Machine-learning estimates, not calculations

Calculations on Ta on Hf's site next to interstitial vanadium (V, which isn't a vacancy) in HfO2 (Pca21) with ML-estimated DFT-HSE06 (remark: shallow levels aren't counted) yield a transition level ε(+4/+3) measured from the VBM of 2.52 eV.
With estimated hybrid DFT (HSE06), we obtain for a Cu interstitial defect adjacent to a vanadium-on-Si substitution in 4H-silicon carbide a binding energy for (vanadium(Si)–Cuᵢ)• from vanadium(Si)× + Cuᵢ• (energy cost of separating the pair) of 0.72 eV.
Calculations on a nearest-neighbor pair of interstitial Li and interstitial F in wurtzite GaN (P63mc) with surrogate HSE06 yield a binding energy with pair and constituents neutral of 3.43 eV.
With ML-predicted HSE06, we obtain for P on Ge's site next to Zn on Ge's site in quartz-type GeO2 a Fermi-level-dependent binding energy at the conduction band's bottom of 1.56 eV.
Calculations on carbon in place of one oxygen atom paired with a vacancy on the oxygen site in theta-Al2O3 (C2/m) with ML-HSE06 (remark: shallow levels aren't counted) yield a transition level above valence band (-1/-2) of 4.97 eV.
Calculations on one As atom in place of a host N atom paired with one Mg atom in place of a host Al atom at nearest-neighbour distance in wurtzite AlN with estimated HSE06 (remark: shallow levels aren't counted) yield a location of ε(+1/0) above the valence band edge of 1.38 eV.
Calculations on a single C interstitial as a nearest neighbour of Zn at an interstitial site in wurtzite ZnO with estimated HSE06 (remark: shallow levels aren't counted) yield a +4/+3 level relative to the VBM of 0.13 eV.
With surrogate HSE06, we obtain for Se on As's site next to Ta on Ga's site in zinc-blende GaAs (remark: shallow levels aren't counted) a +2/+1 level relative to the VBM of 0.37 eV.